Estimated by a model fitted to DFT

- monoclinic Ga2O3, first-neighbour pair formed by the As-on-Ga substitution and a single Ge atom replacing Ga: estimated HSE06 energy released by the reaction As_Ga(0) + Ge_Ga(+1) → As_Ga–Ge_Ga(+1) 0.04 eV
- cubic InP [F-43m], Cd_In substitutional defect with the As_In substitutional defect as its nearest neighbour: surrogate HSE06 (remark: shallow levels aren't counted) ε(0/-1) − E_V 1.18 eV
- hexagonal La2O3, O at an interstitial site adjacent to an extra La atom between lattice sites: ML-estimated HSE06 (remark: shallow levels aren't counted) distance of the +3/+1 level below the conduction band 3.64 eV
- In2O3 [Ia-3], N hopping via vacancies, bixbyite, on O's site, paired with a vacancy of O, charge -1: ML-estimated r2SCAN energy barrier for diffusion (excluding formation) 2.36 eV
- c-Si, nearest-neighbor pair of an extra, interstitial Ni atom and substitutional Au on the Si sublattice: ML-HSE06 binding energy for E_F pinned at mid-gap 0.64 eV
- wurtzite GaN, Ca-on-Ga substitution adjacent to I occupying one N site: ML-predicted HSE06 pair binding energy (Ca_Ga(0) + I_N(+2) → Ca_Ga–I_N(+2)) 0.89 eV
- fluorite CaF2, nearest-neighbor pair of O replacing a F atom and substitutional Be on the Ca sublattice: ML-predicted HSE06 (remark: shallow levels aren't counted) transition level above valence band (+3/+2) 0.56 eV
- monoclinic HfO2, Na on Hf's site next to Zr on Hf's site: surrogate HSE06 energy gain upon Na_Hf(-3) + Zr_Hf(0) → Na_Hf–Zr_Hf(-3) 0.07 eV
- cubic BAs [F-43m], Ca on the B site next to Ga replacing a B atom: estimated HSE06 pair binding energy at total charge -1 -0.1 eV
- molybdenite (MoS2) [P63/mmc], Nb on Mo's site next to Ta on Mo's site: ML-predicted HSE06 energy lowering upon pairing, Nb_Mo(-1) + Ta_Mo(-1) + h⁺ → Nb_Mo–Ta_Mo(-1) -0.22 eV
- AlAs [F-43m], Nb interstitial with charge +3, zinc-blende: ML-HSE06 energy barrier for diffusion (excluding formation) 1.76 eV
- beta-Si3N4, complex of C at a N site and a K atom at an interstitial site: estimated HSE06 (remark: shallow levels aren't counted) 0/-2 transition level relative to the CBM (downward) 0.39 eV